ML estimates for known or invented materials (not calculations).

non-crystalline Hf0.7Si0.2La0.1O1.95 by ML-r²SCAN (remark: a learned potential made the glass) => static dielectric constant 15.9
non-crystalline Ga0.34Hf0.35W0.31O2.14 by ML-r²SCAN (remark: a learned potential made the glass) => static dielectric constant 12.1
non-crystalline Bi0.36Ti0.35Ta0.26La0.03O1.935 by ML-r²SCAN (remark: a learned potential made the glass) => static dielectric constant 27.4
non-crystalline Si0.58Ti0.42O2 by ML-r²SCAN (remark: a learned potential made the glass) => static dielectric constant 7.9
non-crystalline Bi0.53Se0.26S0.21 by ML-r²SCAN (remark: a learned potential made the glass) => static dielectric constant 32.3
non-crystalline Zr0.62Al0.16Ti0.13Hf0.09O1.92 by ML-r²SCAN (remark: a learned potential made the glass) => static dielectric constant 21.4
amorphous As51Ge19Te30 by ML-r²SCAN (remark: a learned potential made the glass) => static dielectric constant 19.8
non-crystalline SiCaOxNy (Si:Ca = 89:11, O:N = 45:55) by ML-r²SCAN (remark: a learned potential made the glass) => static dielectric constant 7.6
amorphous B60Ge32Al8 oxide by ML-r²SCAN (remark: a learned potential made the glass) => static dielectric constant 4.41
non-crystalline SiGaBAlOxNy (Si:Ga:B:Al = 51:29:12:8, O:N = 62:38) by ML-r²SCAN (remark: a learned potential made the glass) => static dielectric constant 7.5
amorphous Ag54Ga24Ti22 oxide by ML-r²SCAN (remark: a learned potential made the glass) => static dielectric constant 17.6
amorphous Sn61As18Ti12Zn9 oxide by ML-r²SCAN (remark: a learned potential made the glass) => static dielectric constant 14.4